1. Gd6O12Rh (R-3): ML-DFT-r2SCAN hole mass (in the ab plane) 6 m_e
2. Na3H2Cl (P-3m1): ML-DFT-r2SCAN hole mass (in the ab plane) 2.5 m_e
3. Br6InNiRb (P312): ML-r2SCAN+U+rVV10 hole mass (in the ab plane) 4 m_e
4. ordered Cs0.5K0.5I (P4/mmm): ML-r2SCAN+rVV10 hole mass (in the ab plane) 1.8 m_e
5. Ni2In-type H2Sr: ML-DFT-r2SCAN hole mass (in the ab plane) 0.4 m_e
6. tetragonal double perovskite CaO6Sr2W: ML-DFT-r2SCAN hole mass (in the ab plane) 4 m_e
7. Ca2O6ScTa (R3): ML-DFT-r2SCAN hole mass (in the ab plane) 4 m_e
8. F3ORbTe (P4_2/n): ML-DFT-r2SCAN hole mass (in the ab plane) 7 m_e
9. Cl4F2FrRbW (P4/nmm): ML-r2SCAN+U+rVV10 hole mass (in the ab plane) 7 m_e
10. K2Mo3S4 (R-3): ML-r2SCAN+rVV10 hole mass (in the ab plane) 2.9 m_e
11. Rb2KAt3 (P-3m1): ML-r2SCAN+rVV10 hole mass (in the ab plane) 2.2 m_e
12. MgO2Sr (R-3m): ML-DFT-r2SCAN hole mass (in the ab plane) 2.2 m_e
13. CdBrF (R-3m): ML-r2SCAN+rVV10 hole mass (in the ab plane) 1.6 m_e
14. Al2HfO6Zn (R-3): ML-DFT-r2SCAN hole mass (in the ab plane) 2.3 m_e
15. NaO8PuSnU (I-4): ML-DFT-r2SCAN hole mass (in the ab plane) 7 m_e
16. In2ZrF6 (P-3m1): ML-DFT-r2SCAN hole mass (in the ab plane) 0.6 m_e